A fitted model's guesses for real and hypothetical materials:

compound; symmetry; system; method; remark; result
BiS₂; C2/m; N-for-S substitution (NS), under the most favorable growth conditions for the defect; ML-r²SCAN+rVV10 with HSE06 band edges; further charges may be stable; formation energy with Fermi level in mid gap 3.35 eV
Na₇TiGa₃O₁₀; R3; -; ML-r2SCAN meta-GGA; -; hole mass 13.9 m_e
Al3Sc(111) on ZrO2(−111) (baddeleyite structure); -; -; ML-r²SCAN+rVV10 with HSE06 band edges; -; electron barrier 1.15 eV
ScHfC4; P6/mmm; (11-24) surface; ML-r2SCAN meta-GGA; -; work function 3.40 eV
Mn₃Fe₅Si₃Os₂Ru₃; F-43m; -; ML-r2SCAN meta-GGA; -; predicted band gap 0.00 eV
A15 Nb; -; dilute Ir dopant; ML-r2SCAN meta-GGA; -; heat of solution from its element -2.00 eV
TaMn; Cmcm; -; ML-r²SCAN, quasi-harmonic to first order; -; mean linear thermal expansion at 300 K by r2SCAN 7.6 10⁻⁶/K
amorphous SiO2/HfO2 with an oxide layer of 75% Na and 25% Sc; -; -; ML-r2SCAN meta-GGA; "a learned potential made the glass; this method failed a lab check; the HfO2 is largely crystalline"; threshold shift -1.308 V
amorphous In52Al48 oxide; -; -; ML-r²SCAN+rVV10; a learned potential made the glass; density 5.26 g/cm³
monolayer PtTe2 on Pd(110); -; -; ML-r²SCAN+rVV10; -; unrelaxed work of separation 2.11 J/m²
InSe2; P21/c; (001) surface; ML-r²SCAN+rVV10; -; ionization potential 5.73 eV
Sr₂Mg₆Ti₃Cr₉O₃₂; Pmm2; Mgᵢ diffusion, ion charge: 1, path: the easiest; ML-r²SCAN on a learned potential's paths; -; migration barrier 0.89 eV
Ba₄GdSbO₈; Cmmm; -; ML-HSE06 hybrid DFT; -; electronic permittivity 3.74
Hf₂Pd/Si (001) contact, with Sc segregation; -; -; ML-r²SCAN with HSE06 band edges; this method failed a lab check; electron barrier 0.27 eV
CaBi₂SnO₆; R3; -; ML-r2SCAN meta-GGA; -; hole mass 6.0 m_e
junction between PbHfO₃ and KTaO₃ (substrate: KNbO₃(001)); -; -; an ML model of a dielectric-dependent hybrid with spin–orbit coupling; this method failed a lab check; electron barrier from the first layer into the second -0.18 eV
Hg4BeSe5; I-4; -; ML-r²SCAN+rVV10; -; hole mass 0.64 m_e
Ga₂Te₃; P4₂/n; -; ML-r2SCAN meta-GGA; -; static permittivity 11.1
Cu3TaTe2Se2; Cmm2; -; ML-r²SCAN+rVV10; -; mean electron mass 0.96 electron masses
Na₅MgAlInF₁₃; Pnma; -; ML-r2SCAN meta-GGA; -; hole mass 20.9 m_e
junction between AlGaSb (Al fraction 0.125) and GaAsSb (Sb fraction 0.5625) (substrate: ZnTe(110)); -; -; ML-HSE06 with spin–orbit coupling; this method failed a lab check; electron barrier from the first layer into the second -0.63 eV
CaSiAu₁₁; C2/m; -; ML-r2SCAN meta-GGA; -; bulk modulus 123 GPa
Na₁₆H₁₂MnN₂O₄; Pna2₁; -; ML-r²SCAN+rVV10 and HSE06; -; electronic permittivity 2.66
Sc₄NbNi₅; P4/mmm; (Sc_Nb + Nb_Sc) defect complex, charge: 0; ML-r2SCAN meta-GGA; -; energy to exchange two nearby atoms -0.14 eV